Rough figures, taken from calculations and perturbed at random

With approximate HSE, we obtain for the indium–tin complex (In_Ga–Sn_Ga) in monoclinic gallium(III) oxide a pair binding energy (energy released on pairing) for neutral defects of 0.15 eV.
Calculations on the aluminum–titanium complex (Al_Hf–Ti_Hf) in ordered Hf0.5Zr0.5O2 (Pc) (ordered alloy) with approximate HSE (remark: Al_Hf–Ti_Hf can rearrange into a lower defect) yield a pair binding energy (energy released on pairing) for Al_Hf (q = -1) + Ti_Hf (q = -2) -> (Al_Hf-Ti_Hf) (q = -3) of -0.22 eV.
Calculations on the calcium–strontium complex (Ca_Zr–Sr_Zr) in monoclinic zirconium dioxide with approximate HSE (remark: the host may rearrange around Ca_Zr–Sr_Zr(0); the host may rearrange around Ca_Zr(0); the host may rearrange around Sr_Zr(0)) yield a pair binding energy (energy released on pairing) for Ca_Zr (q = 0) + Sr_Zr (q = 0) -> (Ca_Zr-Sr_Zr) (q = 0) of 1.36 eV.
Calculations on the scandium–gallium complex (Sc_Ga–Ga_i) in wurtzite gallium nitride with approximate HSE (remark: Sc_Ga–Ga_i(+3) has rearranged away from the named sites; Sc_Ga–Ga_i(+1) has rearranged away from the named sites) yield a (+1/+3) charge transition level below the CBM of 0.64 eV.
Calculations on B on C's site next to Ga on Si's site in 4H-SiC (P63mc) with approximate HSE yield a pair binding energy (energy released on pairing) for B_C (q = 0) + Ga_Si (q = 0) -> (B_C-Ga_Si) (q = 0) of 1.19 eV.
Calculations on the hafnium–vacancy complex (Hf_Al–V_Al) in alpha-aluminum oxide (R-3c) with approximate HSE (remark: v_Al can rearrange into a lower defect) yield a pair binding energy (energy released on pairing) for Hf_Al (q = +1) + V_Al (q = -1) -> (Hf_Al-V_Al) (q = 0) of 1.25 eV.
Calculations on the titanium–vacancy complex (Ti_Hf–V_Hf) in hafnia (HfO2) (Pca21) with approximate HSE (remark: Ti_Hf–v_Hf(-4) may not be converged; Ti_Hf–v_Hf can rearrange into a lower defect; v_Hf(-4) may not be converged; v_Hf can rearrange into a lower defect) yield a pair binding energy (energy released on pairing) for Ti_Hf (q = 0) + V_Hf (q = -4) -> (Ti_Hf-V_Hf) (q = -4) of 0.45 eV.